Crystal; Space group; Case; Functional; Remark; Trap level E_t − E_v (+/0) [eV]
K10In2Sb4As3; P-1; Sm on K's site; ML-hybrid DFT (HSE06); "further charges may be stable; 4f levels left out"; 0.73
Ag2InGaO4; P-3m1, trigonal; Ag-on-In antisite; ML-hybrid DFT (HSE06); further charges may be stable; 0.17
Sc2(CN2)3 (scandium carbodiimide); C2/m, monoclinic; Zr replacing Sc; ML-hybrid DFT (HSE06); further charges may be stable; 2.68
NiZn3O4; Cm, monoclinic; interstitial Zn; ML-r2SCAN with HSE06 band edges; further charges may be stable; 2.10
HfSe3 (hafnium triselenide); P2_1/m, monoclinic; I replacing Se; ML-r2SCAN+rVV10 with HSE06 band edges; further charges may be stable; 0.92
Ag2MgSiSe4; Pmn2_1, orthorhombic; Al replacing Mg; ML-DD-RSH-CAM; further charges may be stable; 2.40
La2Si2O7; P-1; N on O's site; ML-hybrid DFT (HSE06); further charges may be stable; 1.59
Lu2Sc2Si3Te3Se4; I-42d, tetragonal; Se-on-Si antisite; ML-r2SCAN+rVV10 with HSE06 band edges; further charges may be stable; 0.35
Sr4AsPH6O12; P1, triclinic; interstitial O; ML-r2SCAN with HSE06 band edges; further charges may be stable; 1.37
RbTmO2; R-3m, rhombohedral; S replacing O; ML-r2SCAN with HSE06 band edges; "further charges may be stable; 4f levels left out"; 1.01
Rb2CeTe3; C2/m, monoclinic; Na replacing Rb; ML-hybrid DFT (HSE06); further charges may be stable; 0.23
Sr3AsP; P21/c; S on As's site; ML-hybrid DFT (HSE06); further charges may be stable; 1.56
ScTaO4 (scandium tantalate); Pnc2, orthorhombic; Dy replacing Sc; ML-r2SCAN with HSE06 band edges; "further charges may be stable; 4f levels left out"; 0.75
SrGd2Al2O7; P-1, triclinic; O-on-Sr antisite; ML-r2SCAN with HSE06 band edges; further charges may be stable; 0.86
Na4UPu3S8; R-3m, rhombohedral; interstitial Pu; ML-hybrid DFT (HSE06); further charges may be stable; 1.03
SrTi5O11; P21/c; interstitial O; ML-DD-RSH-CAM; further charges may be stable; 2.23